# Output of a DFT surrogate for known or invented materials (not first-principles results)

Re$_{3}$Ir(10-13) slab in P6$_{3}$/mmc, No. 194 / ML-DFT-r2SCAN / work function 4.80 eV
YSi(010) on top of Cu(111), fit 3 / ML-r2SCAN+rVV10 (remark: this method failed a lab check) / work of separation 2.27 J/m²
LaS$_{2}$(100) slab in P2$_{1}$/c, No. 14, from the bulk band edges / ML-DFT-HSE06 / ionization potential 5.93 eV
CaMo on amorphous HfSiO4 with 4.5 O/nm² between them / ML-DFT-r2SCAN (remark: a learned potential made the glass) / unrelaxed work of separation 2.30 J/m²
Ca$_{4}$Rh$_{3}$ in C2/c, No. 15 / ML-DFT-r2SCAN / predicted band gap 0.00 eV
SmZr$_{3}$B$_{4}$ in Pm-3m, No. 221 / ML-DFT-PBEsol / resistivity at 300 K 26.2 μΩ cm
amorphous Ge80Zn20 oxide / ML-r2SCAN with HSE06's shift (remark: a learned potential made the glass; this method failed a lab check) / predicted Tauc gap 4.04 eV
ZnN$_{2}$ in P2$_{1}$/c, No. 14, V$_{Zn}$ migration, ion charge: 2, path: the easiest / ML-r2SCAN on a learned potential's paths / migration barrier 1.03 eV
CaSn2As3Pd14 in P-3 / ML-DFT-r2SCAN / formation energy -0.50 eV per atom
KSr$_{2}$VO$_{5}$ in I4/mcm, No. 140, neutral oxygen vacancy, O-rich limit / ML-DFT-HSE06 / formation energy 4.30 eV
MnBi$_{2}$Te$_{4}$ homobilayer / ML-r2SCAN+rVV10 (remark: this method failed a lab check) / work of separation 0.301 J/m²
TeC$_{2}$SN$_{2}$ in Pn-3m, No. 224 / ML-DFT-r2SCAN / electronic permittivity 3.93
PtSn$_{2}$ in Pnnm, No. 58 / ML-DFT-r2SCAN / resistivity at 300 K 18.4 μΩ cm
β-Al1.5In0.5O3/β-Al0.75In0.25GaO3 on β-AlGaO3(001) / an ML model of a dielectric-dependent hybrid with spin–orbit coupling (remark: this method failed a lab check) / electron barrier from the first layer into the second -0.33 eV
Hf$_{3}$Ru$_{4}$Sb in R-3m, No. 166 / ML-DFT-r2SCAN / shear modulus 80 GPa
LiAcS2 in P21/c / ML-r2SCAN+rVV10 / predicted band gap 2.72 eV